According to ML-r2SCAN+rVV10, quasi-harmonic to first order, ordered Na₀.₂₅Li₂.₇₅P in P3m1, trigonal has a r²SCAN orientation-averaged coefficient of linear thermal expansion at 300 K of 26.2 ppm/°C.